ML estimates for possibly hypothetical materials (not calculations):

MnAlB in Cmcm, No. 63 by ML-r²SCAN → room-temperature resistivity 25.3 μΩ·cm
Ca3Zr3Pd4Rh3 in Cmmm by ML-r²SCAN → room-temperature resistivity 20.4 μΩ·cm
In6Hf2O in P21/c by ML-r²SCAN → room-temperature resistivity 51 μΩ·cm
ScPt2 in Cmmm by ML-r²SCAN → room-temperature resistivity 11.5 μΩ·cm
In3ZrS6 in P63/m, No. 176 by ML-PBEsol+SOC → room-temperature resistivity 144 μΩ·cm
CaPdGa6 in P4/mmm, No. 123 by ML-r²SCAN → room-temperature resistivity 16.8 μΩ·cm
Ir2AgSn4 in R-3m by ML-GGA-PBEsol → room-temperature resistivity 17.5 μΩ·cm
Y2AlSi2 in Immm, No. 71 by ML-r²SCAN → room-temperature resistivity 25.6 μΩ·cm
MgN4 in P-1 by ML-r²SCAN → room-temperature resistivity 36.2 μΩ·cm
Ta3Cu2 in P4/mbm, No. 127 by ML-PBEsol+SOC → room-temperature resistivity 49 μΩ·cm
W5HgB8 in P63/mmc, No. 194 by ML-r²SCAN → room-temperature resistivity 22.2 μΩ·cm
Zr3Ni4Ge2 in P-62m, No. 189 by ML-r²SCAN → room-temperature resistivity 73 μΩ·cm
Ca2Cr2GaSi3B in P4/mmm by ML-GGA-PBEsol → room-temperature resistivity 65 μΩ·cm
Co4Te4RuPt3 in P4mm, No. 99 by ML-GGA-PBEsol → room-temperature resistivity 35.9 μΩ·cm
Ni3Be2 in P4/mmm, No. 123 by ML-r²SCAN → room-temperature resistivity 6.1 μΩ·cm
ZrTi2Al3 in P-3m1, No. 164 by ML-GGA-PBEsol → room-temperature resistivity 34.3 μΩ·cm
Dy2LuMn4NiRh in Pmm2, No. 25 by ML-r²SCAN → room-temperature resistivity 101 μΩ·cm
RuPdB in Fdd2, No. 43 by ML-r²SCAN → room-temperature resistivity 56 μΩ·cm
DyCuAl in I4mm by ML-GGA-PBEsol → room-temperature resistivity 25.6 μΩ·cm
As3Se4 in R-3m, No. 166 by ML-GGA-PBEsol → room-temperature resistivity 58 μΩ·cm
Ni3Cu3In2 in Pmmm by ML-r²SCAN → room-temperature resistivity 7.3 μΩ·cm
LaCoRuP2 in I-4m2, No. 119 by ML-r²SCAN → room-temperature resistivity 33.8 μΩ·cm
Y5NiZn4 in P4/mmm, No. 123 by ML-r²SCAN → room-temperature resistivity 41.1 μΩ·cm
Zr2Gd2C3 in C2/m, No. 12 by ML-r²SCAN → room-temperature resistivity 48 μΩ·cm